These calculated values have been blurred a little, so none is exact

Calculations on substitutional Se on the P site immediately neighbouring the Zn-on-In substitution in zinc-blende InP (F-43m) with approximate HSE06 yield a binding energy (positive if they attract) (Se_P(+1) + Zn_In(-1) → Se_P–Zn_In(0)) of 0.24 eV. Calculations on Sn on the Ga site next to Zn at a Ga site in wurtzite GaN (P63mc) with approximate HSE06 yield a binding energy (positive if they attract) (between neutral defects) of 3.35 eV. Calculations on the Al_Si-Hf_Si pair in α-quartz SiO2 with approximate HSE06 yield a binding energy for Al_Si(0) + Hf_Si(0) → Al_Si–Hf_Si(0) of -0.24 eV. With approximate HSE06, we obtain for a nearest-neighbor pair of a H atom at an interstitial site and W at a Mo site in 2H-MoS2 (P63/mmc) a charge-conserving binding energy for W_Mo(0) + H_i(+1) → W_Mo–H_i(+1) of -0.32 eV. With approximate HSE06, we obtain for a nearest-neighbor pair of Al in place of one Zn atom and Al replacing a Zn atom in zinc-blende ZnTe a binding energy (positive if they attract) (Al_Zn(+1) + Al_Zn(+1) → Al_Zn–Al_Zn(+2)) of -0.19 eV. Calculations on a complex of one H atom in an interstitial position and a single W vacancy at nearest-neighbour separation in bulk 2H-WS2 with approximate HSE06 yield a binding energy of the pair in charge state -2 of 2.54 eV. With approximate HSE06, we obtain for a complex of a vacant Hf site and the O vacancy in HfSiO4 (I41/amd) (remark: the host may rearrange around v_Hf–v_O(+3); v_Hf–v_O(+3) may not be converged; the host may rearrange around v_Hf(+1)) a fixed-charge binding energy (q = +3) of 1.43 eV. With approximate HSE06, we obtain for a nearest-neighbor pair of Ti on the Mg site and a N_O substitution in rock-salt MgO a reaction energy gain for N_O(-1) + Ti_Mg(0) → N_O–Ti_Mg(-1) of 0.27 eV. With approximate HSE06, we obtain for the N_O-V_La complex in hexagonal La2O3 a defect-pair binding energy for N_O(-1) + v_La(-3) → N_O–v_La(-4) of -0.46 eV. Calculations on a vacancy of Al next to a vacancy of As in zinc-blende AlAs with approximate HSE06 (remark: v_Al can rearrange into a lower defect) yield a binding energy of the neutral pair of 3.49 eV. With approximate HSE06, we obtain for Ti replacing a Si atom next to the Si vacancy in 4H-SiC (remark: Ti_Si–v_Si(+1) can rearrange into a lower defect; Ti_Si–v_Si can rearrange into a lower defect; v_Si can rearrange into a lower defect) a binding energy (Fermi level at the valence band's top) of 0.09 eV. Calculations on a single Ga atom replacing Hf paired with a single Y atom replacing Hf at nearest-neighbour distance in HfZrO4 (Pc) (an ordered alloy) with approximate HSE06 (remark: the host may rearrange around Ga_Hf–Y_Hf(0)) yield a fixed-charge binding energy for Ga_Hf(0) + Y_Hf(0) → Ga_Hf–Y_Hf(0) of 0.56 eV. Calculations on a complex of Y at an Al site and an O_i interstitial in α-Al2O3 (R-3c) with approximate HSE06 (remark: the host may rearrange around O_i(+2)) yield a binding energy evaluated at the valence band's top of 0.19 eV. With approximate HSE06, we obtain for substitutional S on the N sublattice next to a S_N substitution in wurtzite AlN a pair binding energy (S_N(0) + S_N(+1) → S_N–S_N(+1)) of 0.03 eV. With approximate HSE06, we obtain for the first-neighbour pair formed by F substituting for O and Ga at a site normally held by Zr in monoclinic ZrO2 a reaction energy gain for F_O(0) + Ga_Zr(-1) + e⁻ → F_O–Ga_Zr(-2) of 1.01 eV. With approximate HSE06, we obtain for F on O's site next to F on O's site in monoclinic Ga2O3 a binding energy (positive if they attract) (Fermi level at mid-gap) of -0.14 eV. Calculations on Al substituting for Ga next to substitutional N on the O sublattice in crystalline InGaZnO4, with Ga and Zn ordered in rows with approximate HSE06 yield a neutral complex dissociation energy of -0.63 eV. Calculations on C on Si's site next to interstitial H in diamond cubic Si (Fd-3m) with approximate HSE06 yield a E_B (neutral) of 1.42 eV. With approximate HSE06, we obtain for a single F interstitial adjacent to the Sb-on-Si substitution in SiGe, ordered as zinc blende (the real alloy is random) (remark: F_i can rearrange into a lower defect) a neutral complex dissociation energy of 1.56 eV. Calculations on a F_i interstitial beside silicon substituting for hafnium in monoclinic HfO2 with approximate HSE06 (remark: the host may rearrange around Si_Hf–F_i(0); Si_Hf–F_i can rearrange into a lower defect; the host may rearrange around F_i(0); F_i can rearrange into a lower defect) yield a reaction energy gain for Si_Hf(0) + F_i(0) → Si_Hf–F_i(0) of 0.8 eV. With approximate HSE06, we obtain for N at a site normally held by O with the Na_Zn substitutional defect as its nearest neighbour in wurtzite ZnO (remark: N_O–Na_Zn(+4) may not be converged; the host may rearrange around N_O(+3); a level of Na_Zn may be missing) a binding energy (positive if they attract) (N_O(+3) + Na_Zn(-1) + 2 h⁺ → N_O–Na_Zn(+4)) of 3.17 eV. Calculations on Al on Si's site next to Al on Si's site in β-Si3N4 with approximate HSE06 yield a binding energy (positive if they attract) (Fermi level at the valence band's top) of 0.22 eV. With approximate HSE06, we obtain for the nearest-neighbour configuration of a single Ga atom replacing In and the N_O substitutional defect in bixbyite In2O3 an energy lowering upon pairing, Ga_In(0) + N_O(-1) → Ga_In–N_O(-1) of -0.01 eV. With approximate HSE06, we obtain for the 1NN complex of the Cu monovacancy with an empty Cu lattice site in cuprite Cu2O (remark: the host may rearrange around v_Cu(0)) a binding energy (positive if they attract) (between neutral defects) of -0.11 eV.